# Surrogate-model predictions (not first-principles results)

Q: What does ML-r2SCAN+rVV10 give for 81TiO₂–19Al₂O₃ glass (mol%) (remark: a learned potential made the glass)?
A: The ρ is 3.72 g/cm³.

Task: estimate the ML-hybrid DFT (HSE06) result for interstitial Li in Ca3MgC2 (R3) (remark: further charges may be stable).
Answer: ε(+/0) − E_v 0.95 eV

Q: What does ML-hybrid DFT (HSE06) give for Ni5SnF12 (I41md)?
A: The ε_∞ is 2.58.

Q: What does ML-r2SCAN+rVV10 with HSE06 band edges give for CdO (100)/TlCl (100)?
A: The valence band step from the substrate to the film is -0.11 eV.

Q: What does ML-hybrid DFT (HSE06) give for K₅GdO₄ (Pmmn)?
A: The estimated energy gap is 3.25 eV.

Task: estimate the ML-r2SCAN+rVV10 result for BaSc₃Al₆CoGe₄ (P4/nmm).
Answer: enthalpy of formation -0.63 eV/atom

Q: What does ML-hybrid DFT (HSE06) give for the Ca₃BiP (203) surface (C2/c) (from the bulk band edges)?
A: The IP is 3.50 eV.

Q: What does ML-hybrid DFT (HSE06) give for Cl on O's site in Si(SO3)2 (P21/c) (remark: further charges may be stable)?
A: The ε(0/-) − E_v is 4.56 eV.